# Neural-network predictions for known or invented materials (not calculations)

With ML-r2SCAN+rVV10, we obtain for amorphous Ba₂₄.₄Si₁₃.₉Y₃.₈O₅₇.₉ (remark: a learned potential made the glass) a density of 4.8 g/cm³. With ML-DFT-r2SCAN, we obtain for an AlCu/amorphous HfO₂ stack (remark: a learned potential made the glass; this method failed a lab check) an effective work function of 3.6 eV. With ML-HSE06+SOC, we obtain for the interface of In₀.₃₁₂₅Ga₀.₆₈₇₅As₀.₂₅P₀.₇₅ with Ga₀.₁₂₅Al₀.₈₇₅As, coherently strained to (001)-oriented GaAs (remark: this method failed a lab check) a hole barrier from the first layer into the second of 0.2 eV. Calculations on Mo (110)/BaO-terminated cubic perovskite-type BaZrO₃ (001) with ML-r2SCAN+rVV10 with HSE06 band edges yield an electron barrier of 1.0 eV. Calculations on LaTh₅Cr₆Si₁₂C₃ (C2) with ML-DFT-PBEsol yield a bulk modulus of 148 GPa. Calculations on the (111) surface of BaLa2Sc2Si2S (P4/nmm) with ML-DFT-PBEsol yield a work function of 2.9 eV. Calculations on ReOsSi2P (Pbcn) with ML-DFT-r2SCAN yield a hole mass of 0.5 m_e. With ML-DFT-HSE06, we obtain for RbGd(SeO4)2 (P-3) an estimated band gap of 6.2 eV. With ML-DFT-r2SCAN, we obtain for amorphous SiO2/HfO2 with an oxide layer of 75% Ti and 25% Ho (remark: a learned potential made the glass; this method failed a lab check; the HfO2 is largely crystalline) a threshold shift of -0.11 V. With ML-r2SCAN+rVV10, we obtain for Y(0001) on ZrC(001) (rock salt structure) (remark: this method failed a lab check) a work of separation of 2.5 J/m². With ML-DFT-HSE06, we obtain for GdFeO3-type BiRhO₃ a formation energy of -1.0 eV per atom. Calculations on Zn₂Cu₃Ag (I4̄m2) with ML-DFT-r2SCAN (remark: without LO-TO splitting) yield a highest zone-center phonon frequency of 232 cm⁻¹.